Estimates for ideal, clean interfaces

Compound; Functional; Remark; Interface separation energy [J/m2]
Td-WTe2(001) on a cubic AcH2(111) substrate; surrogate r2SCAN+rVV10; -; 1
tetragonal Co2B(101) on a trigonal BaMg2Sb2(0001) substrate; surrogate r2SCAN+rVV10; this method failed a lab check: work of separation; 1.7